Machine-learning estimates, not calculations

According to ML-DFT-r2SCAN, vanadium migration by the interstitial mechanism in GeO2 (P42/mnm) (rutile, charge +4) has a migration barrier of 0.9 eV.
At the ML-DFT-r2SCAN level, vacancy-mediated Cl diffusion on the N sublattice in disilicon dinitride oxide (Cmc2_1, #36) (orthorhombic, q=+1) shows a migration barrier of 4.57 eV.
At the ML-estimated DFT-r2SCAN level, Pd migration by the vacancy mechanism in Si (Fd-3m) (diamond-cubic, on Si's site, paired with a vacancy of Si, charge +2) shows a migration barrier of 1.4 eV.
According to estimated DFT-r2SCAN, Ta migration by the interstitial mechanism in Y3Al5O12 (Ia-3d) (garnet, charge +3) has a migration barrier of 1.41 eV.
According to estimated DFT-HSE06, vacancy-mediated La diffusion on the B sublattice in boron arsenide (F-43m, #216) (zinc-blende, q=+3) has a migration barrier of 3.95 eV.
At the ML-estimated DFT-HSE06 level, interstitial Co diffusion in boron nitride (P6_3/mmc, #194) (hexagonal, q=+2) shows a migration barrier of 0.47 eV.
At the ML-predicted DFT-HSE06 level, vacancy-mediated As diffusion on the C sublattice in carbon (Fd-3m, #227) (diamond-cubic, q=-1) shows a migration barrier of 8.7 eV.
At the ML-DFT-r2SCAN level, interstitial Pt diffusion in aluminum oxide (R-3c, #167) (corundum, q=+4) shows a migration barrier of 4.23 eV.
According to ML-estimated DFT-r2SCAN, interstitial Ge diffusion in aluminum arsenide (F-43m, #216) (zinc-blende, q=0) has a migration barrier of 0.85 eV.
At the surrogate DFT-HSE06 level, interstitial I diffusion in zirconium dioxide (P4_2/nmc, #137) (tetragonal, q=-1) shows a migration barrier of 1.27 eV.
At the estimated DFT-r2SCAN level, Se migration by the interstitial mechanism in CaF2 (Fm-3m) (fluorite-type, charge -2) shows a migration barrier of 0.99 eV.
At the estimated DFT-HSE06 level, vacancy-mediated P diffusion on the Ge sublattice in germanium (Fd-3m, #227) (diamond-cubic, q=-2) shows a migration barrier of 1.23 eV.
According to estimated DFT-r2SCAN, interstitial Nb diffusion in ordered In0.5Ga0.5As (P-4m2, #115) (ordered zinc-blende, q=0) has a migration barrier of 0.97 eV.
According to surrogate DFT-HSE06, interstitial Mn diffusion in zinc(II) oxide (P6_3mc, #186) (wurtzite, q=+3) has a migration barrier of 0.92 eV.
According to surrogate DFT-r2SCAN, interstitial Ni diffusion in titania (I4_1/amd, #141) (anatase, q=+1) has a migration barrier of 0.63 eV.
According to estimated DFT-r2SCAN, interstitial La diffusion in zinc telluride (F-43m, #216) (zinc-blende, q=+3) has a migration barrier of 1.25 eV.
According to ML-estimated DFT-r2SCAN, Hf migration by the vacancy mechanism in CoSi2 (Fm-3m) (fluorite-type, on Si's site, paired with a vacancy of Si) has a migration barrier of 2.23 eV.
According to ML-predicted DFT-HSE06, Ni migration by the interstitial mechanism in GaP (F-43m) (zinc-blende, charge +1) has a migration barrier of 0.41 eV.
According to estimated DFT-r2SCAN, vanadium migration by the interstitial mechanism in ZnS (F-43m) (zinc-blende, charge +3) has a migration barrier of 1.34 eV.
At the ML-DFT-r2SCAN level, interstitial Pt diffusion in copper(I) oxide (Pn-3m, #224) (cuprite, q=0) shows a migration barrier of 0.83 eV.
At the ML-DFT-HSE06 level, interstitial Ta diffusion in stannous oxide (P4/nmm, #129) (tetragonal, q=+1) shows a migration barrier of 1.24 eV.
At the surrogate DFT-r2SCAN level, vacancy-mediated F diffusion on the Si sublattice in titanium disilicide (Fddd, #70) (C54) shows a migration barrier of 1.08 eV.
According to surrogate DFT-r2SCAN, vacancy-mediated B diffusion on the Ni sublattice in nickel monosilicide (Pnma, #62) (orthorhombic) has a migration barrier of 1.91 eV.
At the surrogate DFT-r2SCAN level, Si migration by the interstitial mechanism in Y2O3 (Ia-3) (bixbyite, charge +2) shows a migration barrier of 1.51 eV.